Machine-learning estimates, not calculations

Calculations on a Ba_Mo substitution next to Hf replacing a Mo atom in bulk 2H-MoS2 with ML-estimated HSE06 (remark: shallow levels aren't counted) yield a -2/-3 thermodynamic level below the CBM of 0.18 eV.
With ML-HSE06, we obtain for the F_O substitutional defect immediately neighbouring the Cr interstitial in monoclinic HfO2 (P21/c) (remark: shallow levels aren't counted) a transition level below conduction band (0/-1) of 0.66 eV.
Calculations on the Fe_Al-W_Al complex in wurtzite AlN with ML-predicted HSE06 (remark: shallow levels aren't counted) yield a ε(-1/-2) measured down from the conduction band edge of 0.35 eV.
Calculations on a single Ge atom replacing Zr adjacent to the Si-on-Zr substitution in monoclinic ZrO2 with ML-estimated HSE06 (remark: shallow levels aren't counted) yield a distance of the -2/-3 level below the conduction band of 0.03 eV.
Calculations on As at an In site next to Hf replacing an In atom in bixbyite In2O3 with ML-estimated HSE06 (remark: shallow levels aren't counted) yield a +3/+1 transition level relative to the CBM (downward) of 0.67 eV.